Crystal & Symmetry & System & Functional & Remark & Defect formation energy at the valence band maximum (q = +2) [eV] \\
\hline
HgMgSe$_{2}$ & #33 & Hg$_\text{Se}$, under the most favorable growth conditions for the defect & ML-r2SCAN with HSE06 band edges & further charges may be stable & -0.51 \\